Formula & Symmetry & Functional & Interband contribution to ε$_{2}$ at 0.75 eV \\
\hline
Ag$_{2}$Pd$_{3}$Sn$_{3}$ & Pmmm & ML-r2SCAN meta-GGA & 53 \\
Nd$_{2}$GeSi & P2$_{1}$/m & ML-r2SCAN meta-GGA & 21.2 \\
EuZrAl$_{28}$V$_{3}$ & P312 & ML-r2SCAN meta-GGA & 83 \\
Ca$_{2}$PdGa$_{7}$ & P$\bar{4}$m2 & ML-r2SCAN meta-GGA & 32.2 \\
TaIr6Ga & P4/mmm & ML-r2SCAN meta-GGA & 40.1 \\
EuIn$_{2}$Mg$_{2}$Ga$_{2}$ & R$\bar{3}$m & ML-r2SCAN meta-GGA & 30.2 \\
PdIr$_{3}$B$_{2}$ & C2/m & ML-r2SCAN meta-GGA & 59 \\
Y$_{4}$Ir$_{7}$Si$_{6}$ & Im$\bar{3}$m & ML-r2SCAN meta-GGA & 11.5 \\
YPd9In2 & P4/mmm & ML-r2SCAN meta-GGA & 43.7 \\
Al$_{4}$In$_{3}$B$_{2}$Au$_{9}$ & I4/mmm & ML-r2SCAN meta-GGA & 77 \\
TaZn$_{5}$In$_{2}$ & Immm & ML-r2SCAN meta-GGA & 32.3 \\
Ca$_{2}$IrGa & P$\bar{3}$m1 & ML-r2SCAN meta-GGA & 24.2 \\
NbFeZn$_{4}$ & F$\bar{4}$3m & ML-r2SCAN meta-GGA & 36.9 \\
La$_{2}$Rh$_{4}$Ge$_{3}$Bi & P$\bar{4}$m2 & ML-r2SCAN meta-GGA & 46.8 \\
Dy$_{2}$Ir$_{3}$Si$_{5}$ & C2/c & ML-r2SCAN meta-GGA & 32.9 \\
SrSnRh2 & P4/mmm & ML-r2SCAN meta-GGA & 35.4 \\